# Machine-learning estimates (not simulated directly)

Calculations on a neutral Ni vacancy (V$_{Ni}$) in Ni$_{7}$PtC$_{4}$S [P6$_{3}$] (Ni-rich) with ML-r2SCAN meta-GGA yield a formation energy of 0.93 eV. With ML-r2SCAN meta-GGA, we obtain for a neutral Zr vacancy in Zr2Co17 [P63/mmc] (Zr-rich) a formation energy of 3.75 eV. With ML-r2SCAN meta-GGA, we obtain for a neutral Co vacancy in CrCo3 [P63/mmc] (Co-rich) a formation energy of 1.80 eV. With ML-r2SCAN+U, we obtain for a neutral O vacancy (V$_{O}$) in Lu$_{7}$MgW$_{4}$O$_{24}$ [P1] (O-rich) a formation energy of -0.12 eV. With ML-r2SCAN meta-GGA, we obtain for a neutral Ag vacancy (V$_{Ag}$) in Sc$_{3}$Ag$_{2}$Zn$_{2}$ [I4/mmm] (Ag-rich) a formation energy of 1.24 eV. With ML-r2SCAN meta-GGA, we obtain for a neutral Rh vacancy in Ba3Ga3Rh29W6 [C2/c] (Rh-rich) a formation energy of 1.07 eV. Calculations on a neutral Sb vacancy (V$_{Sb}$) in LaSb$_{7}$Te$_{12}$ [C2/m] (Sb-rich) with ML-r2SCAN+rVV10 yield a formation energy of 0.81 eV. Calculations on a neutral vacancy on the N sublattice in AgHf2N [P6_3/mmc, No. 194] (nitrogen-rich environment) with ML-r2SCAN meta-GGA yield a formation energy of 4.48 eV. Calculations on a neutral Pd vacancy (V$_{Pd}$) in CsPd$_{2}$Sn$_{2}$ [C2/m] (Pd-rich) with ML-r2SCAN+rVV10 yield a formation energy of 1.22 eV. Calculations on a neutral Se vacancy (V$_{Se}$) in Na$_{2}$MnGeSe$_{4}$ [I$\bar{4}$] (Se-rich) with ML-r2SCAN+rVV10 yield a formation energy of 2.11 eV. With ML-r2SCAN+rVV10, we obtain for a neutral Sn vacancy (V$_{Sn}$) in Sn$_{16}$SeS$_{31}$ [R3m] (Sn-rich) a formation energy of 3.50 eV. With ML-r2SCAN meta-GGA, we obtain for a neutral S vacancy (V$_{S}$) in BaErLiS$_{3}$ [C2/m] (S-rich) a formation energy of 4.63 eV.